Surrogate-model predictions

compound	space group	system	theory	remark	result
wurtzite GaN	P63mc	Be_i-Be_i complex	estimated HSE06	-	charge-conserving binding energy for Be_i(+2) + Be_i(+2) → Be_i–Be_i(+4) -1.53 eV
Y2O3	Ia-3	Mn migration by the interstitial mechanism, bixbyite, charge +4	ML-estimated r2SCAN	-	migration enthalpy 1.74 eV
bixbyite In2O3	Ia-3	nearest-neighbor pair of substitutional Mn on the In sublattice and Ge substituting for In	surrogate HSE06	-	energy gain upon Ge_In(+1) + Mn_In(+1) → Ge_In–Mn_In(+2) -0.26 eV
4H-SiC	P63mc	complex of substitutional Na on the Si site and F at an interstitial site at nearest-neighbour separation	ML-estimated HSE06	-	charge-conserving binding energy for Na_Si(-1) + F_i(-1) → Na_Si–F_i(-2) 1.48 eV
anatase TiO2	-	nearest-neighbour configuration of In substituting for Ti and the Sn_Ti substitutional defect	ML-estimated HSE06	shallow levels aren't counted	thermodynamic charge transition level (+1/0) from the valence band 0.72 eV
zinc-blende SiGe	-	arsenic atom occupying a silicon site paired with a cobalt atom at an interstitial site, an ordered alloy	ML-estimated HSE06	-	energy released by the reaction As_Si(+1) + Co_i(0) + e⁻ → As_Si–Co_i(0) 0.26 eV
SnO2	P42/mnm	diffusing Sb interstitials in the +1 charge state, rutile	ML-estimated r2SCAN	-	migration barrier 0.69 eV
wurtzite AlN	P63mc	Li_i defect with one La atom in place of a host Al atom as its nearest neighbour	ML-predicted HSE06	-	binding energy (Fermi level at mid-gap) 0.3 eV
ceria (CeO2)	Fm-3m	Fe in place of one Ce atom next to a Li atom occupying a Ce site	estimated HSE06	-	binding energy of the -1 complex 0.79 eV
ZnTe	-	+1 state of Pd_i, zinc-blende	ML-predicted r2SCAN	-	energy barrier for diffusion (excluding formation) 0.28 eV
crystalline InGaZnO4, with Ga and Zn ordered in rows	-	P atom occupying an O site beside substitutional As on the O sublattice	ML-predicted HSE06	-	equilibrium binding energy at mid-gap 1.87 eV
tetragonal GeO2	-	S on O's site next to Sn on Ge's site	estimated HSE06	-	binding energy at E_F = the conduction band's bottom -0.12 eV
β-Si3N4	P63/m	Ga_Si substitutional defect with an interstitial Fe atom as its nearest neighbour	estimated HSE06	shallow levels aren't counted	distance of the -1/-3 level below the conduction band 0.01 eV
monoclinic HfO2	-	carbon at a hafnium site next to iodine substituting for oxygen	ML-predicted HSE06	shallow levels aren't counted	transition level above valence band (+1/-1) 3.99 eV
alpha-quartz SiO2	P3221	Br on the O sublattice adjacent to one Br atom in place of a host O atom	estimated HSE06	shallow levels aren't counted	ε(0/-2) above the valence band maximum 6.71 eV
CaF2	-	Te atom at an interstitial site with charge +1, fluorite-type	ML-r2SCAN	-	migration energy 1.3 eV
theta-Al2O3	C2/m	complex of a fluorine atom occupying an oxygen site and an extra, interstitial chlorine atom	estimated HSE06	-	binding energy with pair and constituents neutral 3.95 eV
Ga2O3	-	Ta substituting Ga and migrating via a Ga vacancy carrying total charge -3, β-phase	surrogate r2SCAN	-	diffusion barrier 2.48 eV
h-BN	-	substitutional N on the B sublattice paired with Si at a B site	estimated HSE06	-	binding energy of the +2 complex -0.76 eV
zinc-blende CdTe	F-43m	silver atom occupying a cadmium site paired with tin on the cadmium site	ML-predicted HSE06	-	binding energy of the neutral pair 0.79 eV
MoS2	P63/mmc	Ta_int(+2), bulk 2H	ML-HSE06	-	migration barrier 1.57 eV
HfZrO4	Pc	W at a site normally held by Hf directly beside Cd occupying one Hf site, an ordered alloy	ML-estimated HSE06	shallow levels aren't counted	thermodynamic charge transition level (-2/-3) from the valence band 4.98 eV
silicon	-	Cu atom at an interstitial site beside Bi substituting for Si	ML-HSE06	-	binding energy, neutral complex from neutral partners 0.31 eV
monoclinic ZrO2	-	nearest-neighbour pair of Ta on the Zr sublattice and the B_Zr substitutional defect	ML-estimated HSE06	shallow levels aren't counted	position of the +1/0 level above the VBM 0.82 eV